ML-r2SCAN+rVV10 with HSE06 band edges predicts that interstitial O in Hg2GeO4 [Fddd] (remark: further charges may be stable) has a transition level above valence band (+1/0) of 0.88 eV.
ML-DD-RSH-CAM gives an O monovacancy in In(SeO3)(OH) [P-1] (remark: further charges may be stable) a transition level above valence band (+1/0) of 3.73 eV.
ML-HSE06 hybrid DFT gives La on Hg's site in Au2HgSiTe3S [Cm] (remark: further charges may be stable) a transition level above valence band (+1/0) of 0.58 eV.
ML-HSE06 hybrid DFT predicts that F on O's site in ThP4O12 [P-1] (remark: further charges may be stable) has a transition level above valence band (+1/0) of 4.58 eV.